Estimates from a network trained on simulations for real and hypothetical materials (not simulated directly)

We ran ML-HSE06 + spin-orbit coupling on InAs/In0.125Al0.875Sb on GaAs0.5Sb0.5(001) (remark: this method failed a lab check) and found that its hole barrier from the first layer into the second is -0.43 eV.
When the In0.5625Al0.4375As0.9375Sb0.0625–InP0.75As0.25 heterointerface on a (110) In0.5625Al0.4375As substrate is calculated with ML-HSE06 + spin-orbit coupling (remark: this method failed a lab check), the hole barrier from the first layer into the second is 0.17 eV.
We ran ML-HSE06 + spin-orbit coupling on Ge/Al0.4375Ga0.5625As on Si0.5Ge0.5(001) (remark: this method failed a lab check) and found that its hole barrier from the first layer into the second is 0.86 eV.
We ran ML-HSE06 + spin-orbit coupling on In0.25Al0.5625Ga0.1875As/AlAs0.5625P0.4375 on In0.1875Al0.8125As(001) (remark: this method failed a lab check) and found that its hole barrier from the first layer into the second is 0.32 eV.
When the In0.625Ga0.375As0.5625P0.4375–Al0.1875In0.8125P heterointerface on a (001) InAs substrate is calculated with ML-HSE06 + spin-orbit coupling (remark: this method failed a lab check), the hole barrier from the first layer into the second is 0.31 eV.
When AlAs0.6875Sb0.3125/In0.875Ga0.125As on GaSb(001) is calculated with ML-HSE06 + spin-orbit coupling (remark: this method failed a lab check), the hole barrier from the first layer into the second is -0.02 eV.
When the In0.3125Al0.1875Ga0.5As0.3125P0.6875–In0.125Al0.625Ga0.25As heterointerface on a (110) Al0.9375Ga0.0625P substrate is calculated with ML-HSE06 + spin-orbit coupling (remark: this method failed a lab check), the hole barrier from the first layer into the second is -0.12 eV.
When the Ga0.5In0.5Sb–AlSb0.875As0.125 heterointerface on a (001) GaSb substrate is calculated with ML-HSE06 + spin-orbit coupling (remark: this method failed a lab check), the hole barrier from the first layer into the second is 0.67 eV.
When the In0.625Ga0.375As0.5625P0.4375–AlSb0.4375P0.5625 heterointerface on a (001) Si substrate is calculated with ML-HSE06 + spin-orbit coupling (remark: this method failed a lab check), the hole barrier from the first layer into the second is -0.03 eV.
We ran ML-HSE06 + spin-orbit coupling on the Al0.9375Ga0.0625As0.625Sb0.375–Al0.3125In0.6875As heterointerface on a (001) In0.4375Al0.5625As substrate (remark: this method failed a lab check) and found that its hole barrier from the first layer into the second is 0.04 eV.
We ran ML-HSE06 + spin-orbit coupling on the GaSb–In0.6875Al0.3125As0.6875P0.3125 heterointerface on a (001) Al0.0625Ga0.9375Sb substrate (remark: this method failed a lab check) and found that its hole barrier from the first layer into the second is 0.68 eV.
We ran ML-HSE06 + spin-orbit coupling on the MgTe–CdTe0.875Se0.125 heterointerface on a (001) CdTe substrate (remark: this method failed a lab check) and found that its hole barrier from the first layer into the second is -0.61 eV.
When the Hg0.3125Zn0.1875Mg0.5S0.4375Se0.3125Te0.25–Ga0.4375In0.5625As heterointerface on a (001) InP substrate is calculated with ML-HSE06 + spin-orbit coupling (remark: this method failed a lab check), the hole barrier from the first layer into the second is -0.70 eV.
When the In0.8125Ga0.1875As0.8125P0.1875–In0.375Ga0.625As0.8125Sb0.1875 heterointerface on a (110) InP substrate is calculated with ML-HSE06 + spin-orbit coupling (remark: this method failed a lab check), the hole barrier from the first layer into the second is -0.21 eV.
We ran ML-HSE06 + spin-orbit coupling on Al0.6875Ga0.3125As/In0.8125Al0.1875P on In0.8125Al0.1875P(001) (remark: this method failed a lab check) and found that its hole barrier from the first layer into the second is 0.29 eV.
We ran ML-HSE06 + spin-orbit coupling on the Cd0.4375Hg0.5625Te–Mg0.1875Cd0.8125Te heterointerface on a (110) CdTe substrate (remark: this method failed a lab check) and found that its hole barrier from the first layer into the second is 0.40 eV.
When Al0.125Ga0.875As/Zn0.5625Cd0.3125Mg0.125Se on GaSb(001) is calculated with ML-HSE06 + spin-orbit coupling (remark: this method failed a lab check), the hole barrier from the first layer into the second is 0.97 eV.
We ran ML-HSE06 + spin-orbit coupling on the Ge0.90625Si0.09375–GaP0.375As0.625 heterointerface on a (001) GaAs0.625Sb0.375 substrate (remark: this method failed a lab check) and found that its hole barrier from the first layer into the second is 0.54 eV.
We ran ML-HSE06 + spin-orbit coupling on the CdTe0.25S0.75–MgTe0.125Se0.875 heterointerface on a (001) ZnTe substrate (remark: this method failed a lab check) and found that its hole barrier from the first layer into the second is 0.52 eV.
When ZnSe/Zn0.3125Cd0.375Mg0.3125S0.6875Se0.3125 on ZnSe(001) is calculated with ML-HSE06 + spin-orbit coupling (remark: this method failed a lab check), the hole barrier from the first layer into the second is 0.59 eV.
We ran ML-HSE06 + spin-orbit coupling on the Cd0.4375Zn0.5625Se–In0.25Al0.1875Ga0.5625As heterointerface on a (001) Zn0.25Cd0.75Se substrate (remark: this method failed a lab check) and found that its hole barrier from the first layer into the second is -0.80 eV.
We ran ML-HSE06 + spin-orbit coupling on the Ga0.75In0.25As–Si0.53125Ge0.40625Sn0.0625 heterointerface on a (110) GaP substrate (remark: this method failed a lab check) and found that its hole barrier from the first layer into the second is -0.05 eV.
When the Zn0.5625Cd0.4375Te0.75Se0.25–In0.3125Al0.6875As0.625P0.375 heterointerface on a (001) InP substrate is calculated with ML-HSE06 + spin-orbit coupling (remark: this method failed a lab check), the hole barrier from the first layer into the second is 0.33 eV.
We ran ML-HSE06 + spin-orbit coupling on MgS0.4375Se0.5625/Al0.5Ga0.5As0.75P0.25 on GaP(001) (remark: this method failed a lab check) and found that its hole barrier from the first layer into the second is -1.73 eV.
When the InSb0.0625As0.9375–InSb0.25P0.75 heterointerface on a (001) GaSb substrate is calculated with ML-HSE06 + spin-orbit coupling (remark: this method failed a lab check), the hole barrier from the first layer into the second is 0.02 eV.
When the InP0.5As0.5–GaSb0.5As0.5 heterointerface on a (001) Al0.8125Ga0.1875As substrate is calculated with ML-HSE06 + spin-orbit coupling (remark: this method failed a lab check), the hole barrier from the first layer into the second is -0.56 eV.
When the Si–Si heterointerface on a (110) Ge substrate is calculated with ML-HSE06 + spin-orbit coupling (remark: this method failed a lab check), the hole barrier from the first layer into the second is 0.00 eV.
When In0.1875Al0.8125As/MgSe on ZnSe(001) is calculated with ML-HSE06 + spin-orbit coupling (remark: this method failed a lab check), the hole barrier from the first layer into the second is 1.54 eV.
When the GaSb0.625As0.375–Ga0.375Al0.625As heterointerface on a (110) In0.8125Ga0.1875P substrate is calculated with ML-HSE06 + spin-orbit coupling (remark: this method failed a lab check), the hole barrier from the first layer into the second is 0.94 eV.
When the Zn0.8125Mg0.1875Se0.4375Te0.5625–Mg0.4375Zn0.5625Se heterointerface on a (001) InAs substrate is calculated with ML-HSE06 + spin-orbit coupling (remark: this method failed a lab check), the hole barrier from the first layer into the second is 0.65 eV.
We ran ML-HSE06 + spin-orbit coupling on the Al0.1875In0.8125As–InAs heterointerface on a (001) InP substrate (remark: this method failed a lab check) and found that its hole barrier from the first layer into the second is -0.15 eV.
When In0.4375Ga0.5625As/Al0.0625Ga0.9375As0.0625Sb0.9375 on InP(001) is calculated with ML-HSE06 + spin-orbit coupling (remark: this method failed a lab check), the hole barrier from the first layer into the second is -0.74 eV.